Surrogate-model predictions for known or invented materials

Formula	Symmetry	Theory	Spectral extent of optical hyperbolicity [eV]
Y3CoFe2	P4/mmm	ML-r2SCAN meta-GGA	0.000